Sr2InNiRu4O16 (P-1, no. 2); ML-HSE06; electronic permittivity: 5.5
amorphous In21Si53S26; ML-r2SCAN+rVV10 (remark: a learned potential made the glass); formation energy: -0.2 eV/atom